Compound & Space group & Method & Root-mean-square Fermi velocity [×10⁵ m/s] \\
\hline
Nb5RuTi2 & Pbam & ML-DFT (r2SCAN) & 3.46 \\
Al3Ir4Rh2 & C2/m & ML-DFT (r2SCAN) & 3.88 \\
CaGaIn4Mg & C2/m & ML-DFT (r2SCAN) & 8.2 \\
BCl12La7 & R-3 & ML-r2SCAN+rVV10 & 1.84 \\
Mg2RhTcTi2 & P4/nmm & ML-DFT (r2SCAN) & 3.89 \\
GaO20Sb12 & I23 & ML-DFT (r2SCAN) & 1.86 \\
ordered LaMg0.75Zn0.25 & P4/mmm & ML-DFT (r2SCAN) & 3.04 \\
SnTe8V4 & F-43m & ML-r2SCAN+rVV10 & 1.85 \\
Au3La2Sb & Fd-3m & ML-DFT (r2SCAN) & 3.34 \\
NbScTe4 & P-62c & ML-r2SCAN+rVV10 & 3.03 \\
Bi5Cu4Se10 & C2/m & ML-DFT (r2SCAN) & 2.31 \\
IrZn15 & P-6m2 & ML-DFT (r2SCAN) & 8.9 \\
NbNi15Sn4 & P4/mmm & ML-DFT (r2SCAN) & 2.77 \\
ScZn & Pm-3m & ML-DFT (r2SCAN) & 4.59 \\
Al2Mg3Sc5 & P4/mmm & ML-DFT (r2SCAN) & 2.93 \\
Au4Mg2Pd19Ti3 & C2/m & ML-DFT (r2SCAN) & 3.47 \\
Ag3CoF7 & R-3m & ML-r2SCAN+U & 0.83 \\
Ca4SbSe5 & Immm & ML-r2SCAN+rVV10 & 8.3 \\
Al2LaNp2O7 & I4/mmm & ML-DFT (r2SCAN) & 2.25 \\
Al7Cu3Si9V3W10 & C2 & ML-DFT (r2SCAN) & 2.48 \\
HfNiRaS3 & P21/m & ML-DFT (r2SCAN) & 1.99 \\
As4Au4Pd5 & Pm-3m & ML-DFT (r2SCAN) & 5.80 \\
FeMgN4Zr2 & Cmcm & ML-DFT (r2SCAN) & 2.69 \\
AuMn3N & Pm-3m & ML-DFT (r2SCAN) & 4.52 \\
Co9La9Sc12Sn & Im-3 & ML-DFT (r2SCAN) & 1.71 \\
BaAu2Zn & Pnma & ML-DFT (r2SCAN) & 5.25 \\
Ag3PtRh2 & P-3m1 & ML-DFT (r2SCAN) & 5.19 \\
CuNiPtTa & I-4m2 & ML-DFT (r2SCAN) & 2.77 \\
As3BiLa2Y & Ama2 & ML-r2SCAN+rVV10 & 5.85 \\
AgAlLaSc & P4/nmm & ML-DFT (r2SCAN) & 3.20 \\
AlPt8Sr3 & R3m & ML-DFT (r2SCAN) & 4.79 \\
copper(I) antimonide (Cu3Sb) & Pm-3n & ML-DFT (r2SCAN) & 7.63 \\